Approximate values from a learned model for possibly hypothetical materials

compound; symmetry; case; functional; remark; result
As(01-12)–monolayer ZrS3 interface; -; -; ML-r2SCAN+rVV10 with HSE06 band edges; this method failed a lab check; ΦBn 0.16 eV
NbS4; C2/c; C on S's site, in the growth that favours it most; ML-r2SCAN+rVV10 with HSE06 band edges; further charges may be stable; formation energy with the Fermi level at midgap 2.76 eV
glassy Hf0.51La0.32Ba0.09P0.08O1.79; -; -; ML-r2SCAN with HSE06's shift; "a learned potential made the glass; this method failed a lab check"; predicted E_Tauc 5.52 eV
Al2Cd3Ga2Se9; P2_1/c, No. 14; -; ML-G0W0 with spin-orbit coupling; -; predicted bandgap 2.86 eV
B-type pentoxide-structured Nb2O5(111) with a TiN(001) overlayer; -; -; ML-r2SCAN+rVV10; this method failed a lab check; W_sep 1.38 J/m^2
RbCo2Sb2; I4/mmm; -; ML-DFT-r2SCAN; -; predicted bandgap 0.00 eV
VS2–monolayer SnSe2 interface; -; -; ML-r2SCAN+rVV10; -; unrelaxed interfacial cleavage energy 0.26 J/m^2
Fd-3m SrPd2(111) on F-43m InSb(111)A; -; -; ML-r2SCAN+rVV10; this method failed a lab check; W_sep 1.74 J/m^2
Ti2GaN; P6_3/mmc, No. 194; -; ML-r2SCAN+rVV10; -; shear modulus 126 GPa
Fe/ZrO2; -; -; ML-DFT-r2SCAN; "a learned potential made the glass; this method failed a lab check"; EWF 4.28 eV
RbCaAs; P4/nmm, No. 129; Ca vacancy (Va(Ca)) diffusion, ion charge: 3, path: the easiest; ML-r2SCAN on a learned potential's paths; -; migration energy ΔEm 0.74 eV
manganese dioxide; Pnma, No. 62; -; ML-DFT-r2SCAN; without LO-TO splitting; highest-frequency Γ mode without LO–TO splitting 766 cm-1
Sr3CaO4; Cmmm; Fe on Sr's site; ML-r2SCAN with HSE06 band edges; further charges may be stable; trap level Et − Ev (0/-) 4.25 eV
Yb2Sc3Si4; Pnma; -; ML-DFT-r2SCAN; -; incompressibility 80 GPa
Lu14H19IO; Pc, No. 7; -; ML-DFT-HSE06; -; predicted bandgap 0.00 eV
W2Co3Ir3; Pm, No. 6; -; ML-DFT-r2SCAN; -; predicted bandgap 0.00 eV